Surrogate-model predictions

{"compound": "Si (elemental silicon)", "system": "Cr interstitial defect complexed with a vanadium interstitial defect", "method": "surrogate HSE06", "remark": "shallow levels aren't counted", "charge-state transition level (+/0) referenced to the VBM [eV]": 1.06}
{"compound": "cubic scandium(III) oxide", "space_group": "Ia3̄, #206", "system": "Be_{Sc}-Li_{Sc} complex", "method": "surrogate HSE06", "remark": "shallow levels aren't counted", "charge-state transition level (0/-) referenced to the VBM [eV]": 1.27}
{"compound": "m-hafnium dioxide", "system": "Lu_{Hf}-Oᵢ complex", "method": "ML-HSE06", "binding energy of the complex for Lu_{Hf}× + Oᵢ•• → (Lu_{Hf}-Oᵢ)•• (isolated defects minus complex) [eV]": 0.68}
{"compound": "beta-gallia", "system": "V_{Ga}-Beᵢ complex", "method": "estimated HSE06", "binding energy of the complex for V_{Ga}× + Beᵢ•• → (V_{Ga}-Beᵢ)•• (isolated defects minus complex) [eV]": 2.05}
{"compound": "monoclinic zirconium oxide", "space_group": "P2₁/c, #14", "system": "Te_{O}-V_{O} complex", "method": "ML-HSE06", "binding energy of the complex for Fermi level at the host's own trapped hole's level (isolated defects minus complex) [eV]": -1.09}
{"compound": "α-quartz germanium oxide", "space_group": "P3₁21, #152", "system": "Cl_{O}-Hᵢ complex", "method": "ML-estimated HSE06", "binding energy of the complex for Cl_{O}• + Hᵢ′ → (Cl_{O}-Hᵢ)× (isolated defects minus complex) [eV]": 1.76}
{"compound": "alpha-quartz SiO2", "space_group": "P3221", "system": "N on O's site next to interstitial Cu", "method": "ML-predicted HSE06", "binding energy of the complex for N_{O}× + Cuᵢ• → (N_{O}-Cuᵢ)• (isolated defects minus complex) [eV]": 1.33}
{"compound": "AlN (aluminium nitride)", "system": "Asᵢ migration, q = +3", "method": "ML-r2SCAN", "migration barrier [eV]": 1.63}